Estimates, from a fitted model

ML-estimated melting point [K]
gadolinium manganese phosphide (Gd$_{2}$MnP$_{6}$) is 1567
samarium tin arsenide (SmSnAs) is 1569
Mo-Rh compound Mo$_{3}$Rh is 2045
C$_{6}$I$_{4}$O$_{2}$ is 667
lanthanum gallium iodide (La$_{2}$Ga$_{3}$I$_{15}$) is 681
cubic Rb3TbCl6 [No. 225] is 1091
Al-Ce-Fe compound AlCeFe [P6$_{3}$/mmc] is 1208
Ge$_{2}$H$_{2}$O$_{3}$ is 503
HoB$_{6}$ (holmium hexaboride) is 2683
Ho26Rh8La9 is 1197
SbSeCl is 664
Pb$_{2}$BiCoDy$_{2}$O$_{10}$ is 1547
vanadium titanium carbide (V$_{0.2}$Ti$_{0.8}$C$_{0.98}$) is 3025
WCaYKO$_{6}$ is 1990
Cs9O2 is 474
Cs3PrBr6 is 1035